Crystal; Space group; Theory; Remark; Highest-frequency Γ mode without LO–TO splitting [cm-1]
Rb3Lu(AsO4)2; P-3m1; ML-DFT (r2SCAN); without LO-TO splitting; 934
Ca2Cd3Se5; I-4m2; ML-DFT (r2SCAN); without LO-TO splitting; 253
NaHoSe2; No. 166; ML-DFT (r2SCAN); without LO-TO splitting; 194
Sn5Se4S; No. 139; ML-r²SCAN+rVV10; without LO-TO splitting; 170
Ba9Pu6Mg3Zr3O28; P31m; ML-DFT (r2SCAN); without LO-TO splitting; 700
BaZnSnS4; No. 40; ML-r²SCAN+rVV10; without LO-TO splitting; 380
RuBi3; No. 204; ML-DFT (r2SCAN); without LO-TO splitting; 192
NaRa3Gd(AsO4)3F; No. 147; ML-DFT (r2SCAN); without LO-TO splitting; 889
Mg3HfO5; No. 14; ML-DFT (r2SCAN); without LO-TO splitting; 751
AgIn4PS8; No. 160; ML-r²SCAN+rVV10; without LO-TO splitting; 416
SrGa2O4; P63; ML-DFT (r2SCAN); without LO-TO splitting; 798
TiIrGeO6; P-31c; ML-r²SCAN+U; without LO-TO splitting; 740